Surrogate-model predictions

| Compound | Method | Remark | W_sep [J/m2] |
|---|---|---|---|
| cubic FeNi3(111)/rhombohedral KNdTe2(10-11) | surrogate r2SCAN+rVV10 | this method failed a lab check: work of separation | 1.12 |
| cubic Mo3Ga(110)/rhombohedral BaTiF6(10-10) | surrogate r2SCAN+rVV10 | this method failed a lab check: work of separation | 0.76 |
| rhombohedral MoB2(10-14)/fcc Al(100) | surrogate r2SCAN+rVV10 | - | 2.84 |
| tetragonal Nb3B2(111)/half-Heusler LiAlSi(110) | surrogate r2SCAN+rVV10 | this method failed a lab check: work of separation | 2.84 |
| monoclinic ZnSiO3(010)/MoSi2-type OsAl2(101) | surrogate r2SCAN+rVV10 | - | 1.69 |
| P63/mmc Sr(10-10) on P63/mmc Tm(0001) | surrogate r2SCAN+rVV10 | - | 1.44 |
| TiSi2(010) [Cmcm]/rhombohedral AgScO2(01-12) | surrogate r2SCAN+rVV10 | this method failed a lab check: work of separation | 1.65 |
| trigonal BaMg2As2(10-11)/orthorhombic YAlO3(001) | surrogate r2SCAN+rVV10 | - | 1.11 |
| cubic CoSi2(110)/trigonal ZrSe2(0001) | surrogate r2SCAN+rVV10 | this method failed a lab check: work of separation | 0.57 |
| orthorhombic HfSi(210)/trigonal Ti2O(0001) | surrogate r2SCAN+rVV10 | - | 3.66 |
| I4/mmm In(101) on Fm-3m CdF2(111) | surrogate r2SCAN+rVV10 | this method failed a lab check: work of separation | 0.52 |
| R3m CsGeI3(11-20) on I-42d AgGaS2(101) | surrogate r2SCAN+rVV10 | - | 0.31 |